Surrogate-model predictions

HfO2 (Pca21), La on Hf's site next to interstitial Cu by ML-estimated HSE06 (remark: shallow levels aren't counted) -> +1/0 level, VBM-referenced 2.45 eV
β-Si3N4, single Si atom replacing N and interstitial Mn side by side by surrogate HSE06 (remark: shallow levels aren't counted) -> position of the 0/-1 level above the VBM 4.53 eV
monoclinic ZrO2, W substituting for Zr with one B atom in place of a host Zr atom as its nearest neighbour by estimated HSE06 (remark: shallow levels aren't counted) -> transition level above valence band (+1/0) 3.31 eV
4H-SiC, 1NN complex of O at an interstitial site with one Pd atom in place of a host Si atom by surrogate HSE06 (remark: shallow levels aren't counted) -> ε(-1/-2) above the valence band maximum 2.38 eV
wurtzite GaN, one Ca atom in place of a host Ga atom in the first coordination shell of Ni at an interstitial site by estimated HSE06 (remark: shallow levels aren't counted) -> E(0/-1) − E_VBM 2.45 eV
alpha-Ge, Be_Ge-V_Ge complex by ML-predicted HSE06 (remark: shallow levels aren't counted) -> ε(0/-1) above the valence band maximum 0.08 eV